Estimates, from a fitted model

For each compound: ML-estimated bulk modulus [GPa]; ML-estimated melting point [K]; ML-estimated Debye temperature [kelvins]; ML-estimated thermal conductivity [W/(cm K)]
Cd0.12Te2Pd0.88, 73 990 206 0.125
SbCa$_2$O$_4$F, 103 1962 456 0.0262
CsLi2CuO2, 35.3 1009 258 0.0124
Ta$_2$Ti, 151 2230 210 0.155
MnSi$_2$, 152 1498 729 0.103
MnP$_2$K$_6$Zr$_2$O$_6$, 41.0 1314 304 0.0153
BSc$_2$, 90 1758 490 0.245
Cu$_{0.58}$In$_{0.12}$Sn$_{0.285}$Ge$_{0.015}$, 89 836 259 0.465
BAg$_2$ (#227), 117 1132 256 0.478
YbSmO$_3$, 153 2603 395 0.0318
Mo$_6$Ce$_2$NaCs$_5$O$_{24}$, 34.0 1245 238 0.0121
K$_{0.3}$Cs$_{0.7}$Br, 15.1 880 143 0.0078
Nb$_5$SmO$_{14}$, 182 1724 437 0.0151
CsSe$_2$, 12.3 741 122 0.0057
Rb$_2$Ca$_3$Te$_3$WS$_4$, 25.0 1201 176 0.0078
AuPd$_2$Sm$_2$ (#71), 94 1463 198 0.157
PdMn$_2$P$_2$O$_8$, 78 1293 395 0.0376
Al$_5$Au$_{14}$Hf$_{10}$, 167 1719 204 0.089
LiAsCl$_6$ (#148), 14.6 410 218 0.0138
Nb$_4$N$_{2.7}$O$_{0.3}$, 280 2414 499 0.189
Sn$_2$RuLa, 88 1584 234 0.065
Pd$_3$ZrRb$_3$F$_{13}$, 36.5 950 246 0.0125
Ti$_{0.8}$Zr$_{0.2}$B$_2$, 245 3328 1118 0.94
Al$_2$Ta$_3$Pr$_8$K$_3$O$_{24}$, 129 2072 415 0.0153
PrC5O9, 39.7 822 328 0.0296
RuCsO2, 54 1363 231 0.0304
Yb$_2$BaO$_4$, 119 2384 351 0.0278
Zr3SiC2 (P63/mmc), 174 2755 595 0.280
Cd$_2$Mg, 45.6 716 220 0.62
MgNaCl$_3$, 29.4 781 299 0.0165
LiK$_3$Rh$_2$O$_6$, 51 1079 298 0.0201
SbSn$_2$InPt$_2$, 113 1178 212 0.164